Estimates, from a fitted model

# ML-estimated average atomic volume [Å³]; ML-estimated enthalpy of formation ΔH_f [eV/at.]
uranium nickel nitride U2Ni12N7 is 10.62, -0.38
Pu17Al8Pt9 is 22.3, -0.83
U2C2S is 16.05, -0.87
SrU3ZnAs2O16 is 14.96, -2.65
NpSr0.9Ba0.1NiO4 is 13.10, -2.88
U2Al is 20.6, -0.15
gadolinium uranium sulfide Gd6US12 is 21.8, -2.17
BaUP2O8 is 13.60, -3.17